{"compound": "Ca14Zr21Al4Zn7CuNi28", "space_group": "P4/nmm", "method": "ML-r2SCAN meta-GGA", "R(650 nm) [%]": 54}
{"compound": "BaTaSbO6", "space_group": "P1", "method": "ML-r2SCAN meta-GGA", "slope of Eg versus pressure [meV/GPa]": 22}